Estimated by a model fitted to DFT

We ran surrogate r2SCAN on vacancy-mediated Bi diffusion on the C sublattice in 3C-SiC (q=-1) and found that its migration barrier is 5.65 eV.